Estimated by a model fitted to DFT

When ZrW2(100) [Fd-3m]/Hf3Ge(100) [P4_2/n] is calculated with ML-r2SCAN+rVV10, the interface separation energy is 4.9 J/m^2.
We ran ML-r2SCAN+rVV10 on yttrium monosilicide (010) [Cmcm]/Pd3Te2(021) [Cmcm] and found that its interface separation energy is 2.7 J/m^2.
We ran ML-r2SCAN+rVV10 on aluminum(001)/Hf-terminated orthorhombic perovskite-type strontium hafnate (010) (remark: this method failed a lab check: a work of adhesion's change between two substrates) and found that its work of interfacial separation per unit area is 1.2 J/m^2.
We ran ML-r2SCAN+rVV10 on FeAl6(100) [Cmcm]/nickel arsenide (10-10) [P6_3/mmc] and found that its interface separation energy is 2.2 J/m^2.
We ran ML-r2SCAN+rVV10 on titanium diboride (0001) [P6/mmm]/molybdenum(100) [Im-3m] and found that its interface separation energy is 5.5 J/m^2.
When MgAu(111) [Pm-3m]/OsAl2(001) [I4/mmm] is calculated with ML-r2SCAN+rVV10 (remark: this method failed a lab check: work of separation), the interface separation energy is 2.5 J/m^2.
When I4/mmm WSi2(110) on Fm-3m HoAs(100) is calculated with ML-r2SCAN+rVV10, the interface separation energy is 1.9 J/m^2.
We ran ML-r2SCAN+rVV10 on Pd3S(111) [Cmcm]/NbRu(111) [P4/mmm] and found that its interface separation energy is 4.3 J/m^2.
We ran ML-r2SCAN+rVV10 on dititanium nitride (111) [P4_2/mnm]/titanium trisulfide (10-1) [P2_1/m] (remark: this method failed a lab check: work of separation) and found that its interface separation energy is 4.2 J/m^2.
We ran ML-r2SCAN+rVV10 on molybdenum diselenide (0001) [P6_3/mmc]/beryllium sulfide (111)B [F-43m] and found that its interface separation energy is 0.5 J/m^2.
We ran ML-r2SCAN+rVV10 on ruthenium(10-11) [P6_3/mmc]/Li2PdO2(001) [Immm] (remark: this method failed a lab check: work of separation) and found that its interface separation energy is 1.2 J/m^2.
We ran ML-r2SCAN+rVV10 on tantalum nitride (10-11) [P-6m2]/SrPd2(110) [Fd-3m] and found that its interface separation energy is 3.2 J/m^2.
We ran ML-r2SCAN+rVV10 on Pnma ZrPtGe(001) on Pm-3m HfRu(111) and found that its interface separation energy is 4.2 J/m^2.
We ran ML-r2SCAN+rVV10 on copper antimony disulfide (001) [Pnma]/thallium bromide (100) [Pm-3m] and found that its interface separation energy is 0.3 J/m^2.
We ran ML-r2SCAN+rVV10 on Nb3Al2C(110) [P4_132]/SrHg(110) [Pm-3m] and found that its interface separation energy is 2 J/m^2.
When trimolybdenum silicide (100) [Pm-3n]/zirconium nitride (100) [Fm-3m] is calculated with ML-r2SCAN+rVV10, the interface separation energy is 2.7 J/m^2.